To the reader: each result here is what a machine-learned model estimates the named functional would give, not a calculation or measurement. Some random noise has been added.

In the case of SiGe (F-43m) with the S_Ge substitutional defect sitting right next to Al substituting for Ge, the pair dissociation energy (energy needed to split the neutral pair into isolated neutral defects) from ML-estimated HSE06 is 1.3 eV.
Applied to Si (Fd-3m) containing the Mo interstitial attached to a single Se4V defect, ML-estimated HSE06 gives the capture energy (drop in energy on adding one neutral interstitial to the neutral cluster) as 0.6 eV.
In ML-estimated HSE06, the neutral complex binding energy associated with a pair of adjacent defects in SiGe, ordered as zinc blende (the real alloy is random) comprising a single Ca atom replacing Ge and Cu substituting for Si is 2.22 eV.
For reference, the ML-estimated HSE06 binding energy (cost of moving the two defects far apart, all species neutral) for substitutional C with Te occupying one Ge site as its nearest neighbour in Ge is 0.71 eV.
When Te on the Si sublattice and Bi on a host lattice site side by side in silicon is treated with ML-estimated HSE06, the association energy (energy released on pairing, with all species neutral) is 0.3 eV.
The ML-estimated HSE06 result for the trap binding energy (last interstitial only, all species neutral, positive if trapped) of the Ti_i defect attached to a cluster of two Be substituted next to a vacancy in Si (Fd-3m) is 2.39 eV.
System: W substituting for Ge next to the Ca-on-Ge substitution in germanium; functional: ML-estimated HSE06; pair stabilization energy (energy saved by combining two neutral defects into a neutral complex): about 1.8 eV.
Here the binding energy (cost of moving the two defects far apart, all species neutral) for the nearest-neighbour configuration of Ta at an interstitial site and the Mo_i defect in Ge (Fd-3m) is given by ML-estimated HSE06 as about 1.10 eV.
With exchange and correlation described by ML-estimated HSE06, the neutral-pair binding energy for a complex of one O atom in an interstitial position and substitutional Y at nearest-neighbour separation in Si is 1.1 eV.
The value we adopt for the ML-estimated HSE06 overall cluster binding energy (all species neutral, positive when more stable than the fully separated parts) of a vacant site bordered by one Al and one Se in substitutional positions in Ge is about 3.0 eV.
With ML-estimated HSE06, the trap binding energy (last interstitial only, all species neutral, positive if trapped) for the complex formed when the Ta interstitial joins a vacant site bordered by one Se in substitutional positions in Ge (Fd-3m) is 2.83 eV.
The short answer is that the ML-estimated HSE06 incremental binding energy (separate cluster and interstitial minus the combined complex, all neutral) for one Cl atom in an interstitial position added to the vacancy-dopant cluster SV in germanium is 2.9 eV.
Next is the 1NN complex of interstitial Sc with interstitial Fe in SiGe, ordered as zinc blende (the real alloy is random), where ML-estimated HSE06 puts the pair binding strength (energy by which the neutral pair lies below its separate neutral constituents) at about 1.50 eV.
